The numbers that follow are not calculations or measurements: all are machine-learned estimates of what the specified method would give. Some random noise has been added.

Our surrogate r2SCAN estimate of the segregation energy per dopant atom for Sn substituting for Ge at the junction of NiGa (CsCl type) and Ge(001) (remark: an idealized interface) is about -0.08 eV.
The predicted pairing energy (isolated neutral defects minus neutral pair, positive if bound) for a single Ag atom replacing Ge as a nearest neighbour of interstitial Li in SiGe (F-43m), using surrogate HSE06, is about 1.4 eV.
This section concerns the In(101)/C-ended ζ-Fe2N-type W2C(110) stack with O at a coverage of 1 ML between the layers (remark: not checked against measurements), whose work of separation in surrogate r2SCAN is about 1.1 J/m2.
The surrogate r2SCAN+rVV10 data give the work of separation after relaxation for Ir(111) bonded to RuO2(101) (rutile structure) with B impurities at 1.3e15 cm⁻² in between (remark: this method has passed no lab check, and failed one on pairs that react) as about 4.4 J/m².
Using surrogate HSE06, we find that the complex binding energy (sum of the two neutral formation energies minus that of the neutral pair) for a vacancy left by a missing Ge atom as a nearest neighbour of Ni at a site normally held by Si in SiGe, ordered as zinc blende (the real alloy is random) is 1.4 eV.
As for a defect pair in SiGe, ordered as zinc blende (the real alloy is random) with an extra Ru atom between lattice sites next to a single B interstitial, the neutral complex binding energy with surrogate HSE06 comes out at 1.88 eV.
The relaxed work of separation (impurity left on the energetically preferred surface) obtained with surrogate r2SCAN for Cu(111) in contact with β-YF3-type YF3(010) across an interface containing 12.7 atoms/nm² of F (remark: not checked against measurements) is 0.2 J/m2.
Note that the surrogate r2SCAN interface segregation energy (lowest-energy interface site minus semiconductor bulk site) for one Co atom in an interstitial position at the Si(001) face beneath a layer of K (remark: an idealized interface) is -0.6 eV.
Q: What is the surrogate r2SCAN best-site segregation energy for the N_i defect at the junction of V3Sn and Si(111) (remark: an idealized interface)? A: about -1.0 eV.
Surrogate r2SCAN interfacial segregation energy (energy at the preferred interface site, taking the semiconductor interior as zero) for an extra Zn atom between lattice sites at the interface that Si(111) forms with Ti3Pt5 (relaxed from COD 1522192) (remark: an idealized interface): -2.2 eV.
The value we adopt for the surrogate HSE06 neutral binding energy (referenced to the two isolated neutral defects, positive if pairing is favoured) of the nearest-neighbour pair of a single Nb atom replacing Ge and Sc at a site normally held by Ge in SiGe (F-43m) is 1.6 eV.
System: Bi(0001) on anti-anatase-type Mo2N(100) with 6.0 atoms of N per square nanometre trapped beneath the film (remark: not checked against measurements); functional: surrogate r2SCAN; work of separation: 0.2 J/m2.
Based on surrogate HSE06, the pair binding energy (energy of the isolated neutral defects minus that of the neutral pair) for the F_Si substitutional defect next to an interstitial Li atom in silicon is estimated at 2.0 eV.
Note that the surrogate r2SCAN impurity-modified work of separation for a layer of W(110) on a substrate of TaN-ended ε-Fe2N-type Ta2N(10-11) with 7.8 atoms/nm² of C sandwiched between them (remark: not checked against measurements) is about 3.17 J/m².
The short answer is that the surrogate HSE06 binding energy for the N_Se substitutional defect immediately neighbouring a single Cl interstitial in bulk 2H-WSe2 (remark: all defects neutral) is about 2.07 eV.
Within the surrogate r2SCAN+rVV10 approximation, the interfacial work of separation (both surfaces relaxed, impurity retained by the one that binds it more strongly) for the Ti(0001)/CaF2(111) (fluorite structure) interface after the addition of 4.5 Cl atoms per square nanometre (remark: this method failed a lab check: a work of adhesion's change between two substrates) takes the value 0.5 J/m².
